Estimated by a model fitted to DFT

Compound & Space group & Case & Method & Result \\
\hline
o-hafnia & Pca2$_{1}$ & Ti-Cr pair (Ti$_{Hf}$–Cr$_{i}$) & estimated HSE06 & association energy (positive = bound) for (Ti$_{Hf}$–Cr$_{i}$)$^{+4}$ from Ti$_{Hf}^{0}$ + Cr$_{i}^{+4}$ 0.78 eV \\
wurtzite gallium nitride & - & La-Ga pair (La$_{Ga}$–Ga$_{i}$) & ML-estimated HSE06 & association energy (positive = bound) for Fermi level at the conduction band minimum 0.52 eV \\